Estimated by a model fitted to DFT

ML-HSE06 run on 4H-SiC, F_C substitution next to Ge on the C site finished: stabilization energy of the pair in F_C(-1) + Ge_C(0) → F_C–Ge_C(-1) = 1.2 eV
ML-predicted HSE06 run on ferroelectric orthorhombic HfO2, C_Hf-Ni_i complex finished: association energy for C_Hf(-4) + Ni_i(-1) → C_Hf–Ni_i(-5) = 2.47 eV
ML-estimated HSE06 run on corundum (Al2O3), La_Al-K_i complex finished: binding energy of the complex formed via La_Al(+2) + K_i(+1) → La_Al–K_i(+3) = -0.23 eV
estimated HSE06 run on HfZrO4 (space group Pc), Ba_Hf-V_Zr complex, an ordered alloy finished: binding energy (positive if they attract) (Ba_Hf(-2) + v_Zr(0) → Ba_Hf–v_Zr(-2)) = 1.97 eV
ML-estimated HSE06 run on diamond cubic Si (space group Fd-3m), Si_i interstitial beside a nitrogen interstitial finished: neutral binding energy = 3.02 eV
ML-predicted HSE06 run on MgO (space group Fm-3m), Ni interstitial beside Na at a Mg site finished: binding energy evaluated at the valence band's top = 1.32 eV
estimated HSE06 run on β-Ga2O3 (space group C2/m), Mo occupying one Ga site and substitutional I on the O site side by side finished: binding energy for I_O(+2) + Mo_Ga(+3) → I_O–Mo_Ga(+5) = -1.71 eV
ML-predicted HSE06 run on m-ZrO2, F on O's site next to In on Zr's site finished: binding energy when E_F lies at the conduction band's bottom = 0.75 eV
estimated HSE06 run on wurtzite AlN, Cd_Al-La_Al complex finished: binding energy for E_F pinned at the valence band's top = 0.05 eV
ML-estimated HSE06 run on β-Si3N4 (space group P63/m), first-neighbour pair formed by Nb occupying one Si site and a single Fe interstitial finished: E_B (neutral) = 1.04 eV
ML-estimated HSE06 run on α-quartz SiO2, complex of substitutional Zr on the Si sublattice and a Be_i interstitial finished: binding energy with the Fermi level at the conduction band's bottom = 0.63 eV
ML-predicted HSE06 run on CuAu-I ordered InGaAs2 (space group P-4m2), nearest-neighbour configuration of the F_i defect and Zn substituting for Ga, an ordered alloy finished: binding energy (positive if they attract) (Zn_Ga(-1) + F_i(+1) → Zn_Ga–F_i(0)) = 0.4 eV
ML-predicted HSE06 run on wurtzite GaN, complex of Cl on the N sublattice and one H atom in an interstitial position at nearest-neighbour separation finished: reaction energy gain for Cl_N(+2) + H_i(-1) → Cl_N–H_i(+1) = 1.7 eV
estimated HSE06 run on 3C-GaP, Cd-on-Ga substitution adjacent to Zr occupying one Ga site finished: binding energy with the Fermi level at the conduction band's bottom = 0.03 eV
surrogate HSE06 run on h-BN (space group P63/mmc), Sc_B-Li_i complex finished: E_B (neutral) = 2.16 eV
ML-predicted HSE06 run on cubic Y2O3 (space group Ia-3), beryllium at an yttrium site paired with a Ca_Y substitution finished: complex binding energy, Be_Y(+1) + Ca_Y(-1) → Be_Y–Ca_Y(0) = 0.77 eV